Output of a DFT surrogate for known or invented materials (not calculations).

Calculations on Cu4Te5S (space group Pmmn) with ML-r2SCAN yield an estimated band gap in the presence of spin-orbit coupling of 0.00 eV.